To the reader: each result here is what a machine-learned model estimates the named functional would give, not a calculation or measurement. Some random noise has been added.

For reference, the estimated r2SCAN interfacial segregation energy (energy at the preferred interface site, taking the semiconductor interior as zero) for Pd at an interstitial site placed at the amorphous Zr0.6Tm0.4O1.54N0.17-on-Si(001) interface (remark: an idealized interface; a learned potential made the glass) is -0.87 eV.
Checked the estimated r2SCAN best-site segregation energy for an interstitial vanadium atom sitting between the amorphous SnO2 film and the Si(001) surface (remark: an idealized interface; a learned potential made the glass) and got -2.61 eV.
Note on a single S interstitial placed at the Ru2Si (Co2Si type)-on-SiGe(110) interface (remark: an idealized interface): bulk-to-interface transfer energy (dopant energy at the best interface site minus that in the semiconductor) with estimated r2SCAN is -0.99 eV.
Note that the estimated r2SCAN interfacial segregation energy (energy at the preferred interface site, taking the semiconductor interior as zero) for a substitutional N atom sitting between the La film and the Si(110) surface (remark: an idealized interface) is -3.2 eV.
Based on estimated r2SCAN, the segregation energy (final minus initial energy as the dopant leaves the semiconductor interior for the best interface site) for interstitial Al at the interface of Si(110) with an overlayer of Be5Au (remark: an idealized interface) is estimated at -2.3 eV.
Note on the Rh/SiGe(001) interface with interstitial C (remark: an idealized interface): segregation energy with estimated r2SCAN is -1.5 eV.
Next is an interface between ScNi2Ga and Ge(001) containing S at a site normally held by Ge (remark: an idealized interface), where estimated r2SCAN puts the segregation energy (final minus initial energy as the dopant leaves the semiconductor interior for the best interface site) at about -2.75 eV.
Based on estimated r2SCAN, the interfacial segregation energy (energy at the preferred interface site, taking the semiconductor interior as zero) for one Sn atom in place of a host Si atom in the interfacial region of amorphous Y2Zr2O7/Si3Ge(001) (remark: an idealized interface; a learned potential made the glass) is estimated at about -0.25 eV.
The estimated r2SCAN data give the interfacial dopant segregation energy for an interstitial Mn atom at an interface site in the V/Si(110) stack (remark: an idealized interface) as -3.1 eV.
With estimated r2SCAN, the interface segregation energy for the BaSi6/Si(001) heterointerface hosting the Co interstitial (remark: an idealized interface) is about -1.13 eV.
The estimated r2SCAN prediction for the segregation energy (energy change on moving the dopant from inside the semiconductor to its most stable interface site) of the S_Ge substitutional defect at an interface site in the W/Ge(001) stack (remark: an idealized interface) is -2.5 eV.
The bulk-to-interface segregation energy that estimated r2SCAN assigns to one Be atom in place of a host Ge atom sitting between the Sc3Si5 film and the Ge(001) surface (remark: an idealized interface) is -1.3 eV.
We consider the Ti interstitial where amorphous Y0.8Al0.2O1.5 meets Si(001) (remark: an idealized interface; a learned potential made the glass), for which the estimated r2SCAN interface segregation energy (referenced to the dopant inside the semiconductor, negative if the best interface site attracts it) is -0.88 eV.
Based on estimated r2SCAN, the interfacial dopant segregation energy for Zr5Ge3 on Si(110) with C at an interstitial site at the interface (remark: an idealized interface) is estimated at -2.9 eV.
Estimated r2SCAN segregation energy per dopant atom for one C atom in place of a host Ge atom placed at the FeGe-on-Ge(001) interface (remark: an idealized interface): -0.8 eV.
If you need the minimum segregation energy (interface minus semiconductor interior, at the most favourable site) for an interface between Gd and SiGe(110) containing one Ti atom in an interstitial position (remark: an idealized interface), estimated r2SCAN gives -3.7 eV.
Going by estimated r2SCAN, the bulk-to-interface transfer energy (dopant energy at the best interface site minus that in the semiconductor) for substitutional Mg at the interface of Ru2Si (Co2Si type) on SiGe(110) (remark: an idealized interface) should be about -2.4 eV.
In this work, the dopant segregation energy (positive if the dopant prefers the semiconductor interior to every interface site) for an interstitial Sc atom at the interface of Si(001) with an overlayer of RuO2 (remark: an idealized interface) at the estimated r2SCAN level is -3.8 eV.
